{"compound": "CuBP2S6", "space_group": "C2", "system": "(001) surface", "method": "ML-r2SCAN+rVV10", "ionization potential (IP) [eV]": 5.82}
{"compound": "NaCr3Te3", "space_group": "No. 176", "system": "(10-10) face", "method": "ML-r²SCAN", "ionization potential (IP) [eV]": 4.03}
{"compound": "MnHfF6", "space_group": "No. 225", "system": "(01-12) face", "method": "ML-r²SCAN", "ionization potential (IP) [eV]": 6.85}
{"compound": "C14H10ClN3S2", "space_group": "No. 4", "system": "(102) face", "method": "ML-r2SCAN+rVV10", "ionization potential (IP) [eV]": 5.38}
{"compound": "Sc2OF4", "space_group": "No. 14", "system": "(10-1) face", "method": "ML-r²SCAN", "ionization potential (IP) [eV]": 8.01}
{"compound": "Li5NbO4", "space_group": "No. 194", "system": "(10-12) face", "method": "ML-r²SCAN", "ionization potential (IP) [eV]": 2.23}
{"compound": "Na2GaAlS4", "space_group": "No. 121", "system": "(110) face", "method": "ML-r²SCAN", "ionization potential (IP) [eV]": 4.38}
{"compound": "PrClF2", "space_group": "R-3m", "system": "(10-14) surface", "method": "ML-r2SCAN+U", "remark": "4f levels left out", "ionization potential (IP) [eV]": 7.86}
{"compound": "WO3", "space_group": "No. 11", "system": "(001) face", "method": "ML-GGA-PBEsol", "ionization potential (IP) [eV]": 8.66}
{"compound": "BiNpS4", "space_group": "No. 26", "system": "(010) face", "method": "ML-r2SCAN+rVV10", "ionization potential (IP) [eV]": 5.81}
{"compound": "Na3Sb", "space_group": "No. 225", "system": "(111) face", "method": "ML-r2SCAN+rVV10", "ionization potential (IP) [eV]": 2.63}
{"compound": "KAl5ON5H", "space_group": "No. 12", "system": "(100) face", "method": "ML-r²SCAN", "ionization potential (IP) [eV]": 2.08}
{"compound": "CaW3O10", "space_group": "No. 14", "system": "(001) face", "method": "ML-r²SCAN", "ionization potential (IP) [eV]": 8.19}
{"compound": "MnFeSe2", "space_group": "No. 12", "system": "(100) face", "method": "ML-r²SCAN", "ionization potential (IP) [eV]": 5.01}
{"compound": "double perovskite Ca3WO6", "system": "(111) face", "method": "ML-r²SCAN", "ionization potential (IP) [eV]": 5.71}
{"compound": "Li2BeRuO4", "space_group": "No. 7", "system": "(010) face", "method": "ML-r²SCAN", "ionization potential (IP) [eV]": 4.28}